Approximate values from a learned model for materials that may not exist.

Ba2CaN4W (Pmmn, No. 59) was studied in ML-r²SCAN, where its bulk modulus equals 73 GPa.
Within an ML model of a dielectric-dependent hybrid with spin–orbit coupling, a PbTi0.5Ge0.5O3/Ca0.5Pb0.5Sn0.5Ti0.5O3 heterostructure, (001) orientation, at the in-plane lattice constant of AgSbO3 (remark: this method failed a lab check) is found to have an electron barrier from the first layer into the second of 0.39 eV.
Within ML-r²SCAN+rVV10 with HSE06 band edges, Pmc21 AlGaN2(100) [wurtzite (11-20)] on Pm-3m SrTiO3(100), fit 4 is found to have a valence offset (film less substrate) of 0.93 eV.
A neutral Rh vacancy in RhNi2 (P-3m1) (Rh-rich) was studied in ML-r²SCAN, where its formation energy equals 1.57 eV.
Within ML-r²SCAN, a Tl3Sn electrode on a-HfO2 (remark: a learned potential made the glass) is found to have a unrelaxed work of separation of 0.30 J/m².
A neutral Zn vacancy in Co2Ir3Zn3 (P-6m2) (Zn-rich) was studied in ML-r²SCAN, where its formation energy equals 1.42 eV.
HKO4S (P21/c, No. 14) was studied in ML-r²SCAN, where its electron effective mass equals 0.56 m_e.
Within ML-r²SCAN, RbAgZnF4 (P21/m) is found to have a formation energy of -2.28 eV/atom.
Within ML-r²SCANh, BaCa2NaO6Pa (R3m, No. 160) (remark: without LO-TO splitting) is found to have a highest zone-center phonon of 642 cm-1.
Within ML-r²SCAN, Pt3Cr on amorphous HfO2 with 2 O/nm² between them (remark: a learned potential made the glass; this method failed a lab check) is found to have an effective work function of 5.10 eV.
Within ML-r²SCAN+U+rVV10, Br4CrK2 (P4/mmm, No. 123) is found to have an electron effective mass of 4.9 m_e.
an orthorhombic strontium carbonate (001)/hexagonal zinc oxide (10-10) junction was studied in ML-r²SCAN+rVV10 with HSE06 band edges, where its valence offset (film less substrate) equals -0.90 eV.
amorphous Si82Ta18 oxynitride with 29% N was studied in ML-r²SCAN (remark: a learned potential made the glass), where its predicted gap with tail states equals 2.44 eV.
non-crystalline silicon-antimony-sulfur (8 at.% Si, 19 at.% Sb and 73 at.% S) was studied in ML-r²SCAN+D3 (remark: a learned potential made the glass), where its formation energy equals -0.20 eV/atom.
Within ML-r²SCAN, a Zr3Co electrode on a-HfO2 (remark: a learned potential made the glass; this method failed a lab check) is found to have an effective work function of 3.49 eV.
a (151)-oriented CoIr5 surface (Cmmm, No. 65) was studied in ML-r²SCAN+rVV10, where its work function equals 5.24 eV.
Cu2LiPd2 (R-3m, No. 166) was studied in ML-r²SCAN, where its resistivity at 300 K equals 3.98 μΩ cm.
Within an ML model of a dielectric-dependent hybrid with spin–orbit coupling, AgTaTe3/CaSnO3 on K0.5Ag0.5TaO3(001) (remark: this method failed a lab check) is found to have a hole barrier from the first layer into the second of 1.01 eV.
Within ML-r²SCAN+rVV10, monolayer GaSe on Cu3Au(111) is found to have a unrelaxed work of separation of 0.56 J/m².
a (100)-oriented O3P2 surface (C2/c, No. 15) (from the bulk band edges) was studied in ML-HSE, where its ionization potential equals 6.39 eV.
amorphous Ta62Ni23Bi15 oxide was studied in ML-r²SCAN+rVV10 (remark: a learned potential made the glass), where its Young's modulus equals 87 GPa.
Ag2BaS4W (I-4, No. 82) was studied in ML-r²SCAN, where its predicted band gap equals 0.41 eV.
Within ML-HSE06 on a learned potential's paths, Se vacancy (V_{Se}) diffusion in GeSe (Pnma, No. 62) (ion charge: -2, path: the easiest) is found to have a migration barrier of 0.72 eV.
non-crystalline Si-Zr-B-O (cation ratio Si:Zr:B = 61:28:11) was studied in ML-r²SCAN+rVV10 (remark: a learned potential made the glass), where its Young's modulus equals 66 GPa.
Within ML-r²SCAN, Zr9InCo3Bi3S24 (Cmc21) is found to have a mean lattice thermal conductivity with one isotope of each element at 300 K by the Boltzmann equation in r2SCAN of 1.68 W/(m K).
cubic FeNi3 (100)/rhombohedral Ba3P2O8 (0001) was studied in ML-r²SCAN+rVV10 (remark: this method failed a lab check), where its work of separation equals 0.62 J/m².
non-crystalline iridium-tellurium-selenium (6 at.% Ir, 69 at.% Te and 25 at.% Se) was studied in ML-r²SCAN with HSE06's shift (remark: a learned potential made the glass; this method failed a lab check), where its predicted Tauc gap equals 0.64 eV.
Ca12Al6CuNi3Hg2 (Pmm2) was studied in ML-r²SCAN, where its plasma frequency equals 2.78 eV.
C4H5ClN4O2 (P-1, No. 2) was studied in ML-r²SCAN+rVV10, where its shear modulus equals 7.0 GPa.
Within ML-QSGW, CsGeRhS2Se2 (R3, No. 146) is found to have a predicted band gap of 2.80 eV.
Within ML-r²SCAN, HfSc8TcZr2 (P-3m1, No. 164) is found to have a bulk modulus of 70 GPa.
Within ML-r²SCAN, amorphous nickel-tungsten-molybdenum (83 at.% Ni, 12 at.% W and 5 at.% Mo) (remark: a learned potential made the glass) is found to have a formation energy of 0.11 eV/atom.